Predictions of a model fitted to DFT for real and hypothetical materials (not first-principles results):

With ML-r2SCAN+rVV10, we obtain for amorphous hafnium zirconium potassium magnesium oxide (Hf₀.₆₉Zr₀.₁₈K₀.₀₈Mg₀.₀₅O₁.₈₃) (remark: a learned potential made the glass) a formation energy of -3.65 eV per atom.

With ML-r2SCAN+rVV10, we obtain for amorphous Si₀.₀₉₁C₀.₈₆₄N₀.₀₄₅:H (12 at.% H, 3.075 g/cm3) (remark: a learned potential made the glass) a formation energy of 0.46 eV per atom.

With ML-r2SCAN+rVV10, we obtain for amorphous Si51N29La20 oxynitride with 39% N (remark: a learned potential made the glass) a formation energy of -2.16 eV per atom.

With ML-r²SCAN, we obtain for amorphous Co-Cr-Pt (14 at.% Cr and 12 at.% Pt, balance Co) (remark: a learned potential made the glass) a formation energy of 0.13 eV per atom.

Calculations on amorphous Fe-P-B (24 at.% P and 15 at.% B, balance Fe) with ML-r²SCAN (remark: a learned potential made the glass) yield a formation energy of -0.09 eV per atom.

With ML-r2SCAN+rVV10, we obtain for amorphous zirconium lanthanum oxide (Zr₀.₅₅La₀.₄₅O₁.₇₇₅) (remark: a learned potential made the glass) a formation energy of -3.73 eV per atom.

Calculations on amorphous Zr-Ca-P (39 at.% Ca and 10 at.% P, balance Zr) with ML-r²SCAN (remark: a learned potential made the glass) yield a formation energy of -0.07 eV per atom.

With ML-r2SCAN+rVV10, we obtain for amorphous Al78Si15Ca7 oxide (remark: a learned potential made the glass) a formation energy of -3.19 eV per atom.

Calculations on amorphous S-Si-Se (31 at.% Si and 28 at.% Se, balance S) with ML-r2SCAN+rVV10 (remark: a learned potential made the glass) yield a formation energy of -0.50 eV per atom.

Calculations on amorphous Fe-Ba-Hf (31 at.% Ba and 7 at.% Hf, balance Fe) with ML-r²SCAN (remark: a learned potential made the glass) yield a formation energy of 0.14 eV per atom.

With ML-r2SCAN+rVV10, we obtain for amorphous Al-Sr-O (cation ratio Al:Sr = 82:18) (remark: a learned potential made the glass) a formation energy of -3.26 eV per atom.

Calculations on amorphous Fe81In15H4 with ML-r²SCAN (remark: a learned potential made the glass) yield a formation energy of 0.16 eV per atom.